Estimated by a model fitted to DFT

{"compound": "tetragonal Pa(110) on tetragonal TaO₂(100)", "method": "surrogate r2SCAN+rVV10", "work of separation W_sep [J m-2]": 3.06}
{"compound": "Sn(100) on KBr(001) (rock salt structure)", "method": "surrogate r2SCAN+rVV10", "remark": "this method failed a lab check: a work of adhesion's change between two substrates", "work of separation W_sep [J m-2]": 0.31}
{"compound": "rhombohedral NiS(02-21) on orthorhombic Ni₂Si(101)", "method": "surrogate r2SCAN+rVV10", "work of separation W_sep [J m-2]": 2.25}
{"compound": "Pm-3m RuAl(110) on I4/m Nb4N5(100)", "method": "surrogate r2SCAN+rVV10", "work of separation W_sep [J m-2]": 2.95}
{"compound": "Ca(001) on BaO-ended BaSnO3(001) (cubic perovskite structure)", "method": "surrogate r2SCAN+rVV10", "remark": "this method failed a lab check: a work of adhesion's change between two substrates", "work of separation W_sep [J m-2]": 0.97}
{"compound": "monoclinic Lu₂WO₆(101) on monoclinic InNbO₄(010)", "method": "surrogate r2SCAN+rVV10", "work of separation W_sep [J m-2]": 2.07}
{"compound": "trigonal Zr₅Te₆(11-20) on orthorhombic Sr₃GeO(100)", "method": "surrogate r2SCAN+rVV10", "remark": "this method failed a lab check: work of separation", "work of separation W_sep [J m-2]": 1.07}
{"compound": "cubic Pd₃Sn(111) on tetragonal TaO₂(110)", "method": "surrogate r2SCAN+rVV10", "work of separation W_sep [J m-2]": 1.5}
{"compound": "trigonal HfTe₂(0001) on cubic Th(111)", "method": "surrogate r2SCAN+rVV10", "work of separation W_sep [J m-2]": 1.29}
{"compound": "cubic Li(110) on cubic InP(110)", "method": "surrogate r2SCAN+rVV10", "remark": "this method failed a lab check: work of separation", "work of separation W_sep [J m-2]": 1.72}
{"compound": "cubic Fe(110) on tetragonal Ba₂PbO₄(112)", "method": "surrogate r2SCAN+rVV10", "remark": "this method failed a lab check: work of separation", "work of separation W_sep [J m-2]": 2.6}
{"compound": "cubic Ni(111) on orthorhombic FeAl₆(100)", "method": "surrogate r2SCAN+rVV10", "work of separation W_sep [J m-2]": 3.63}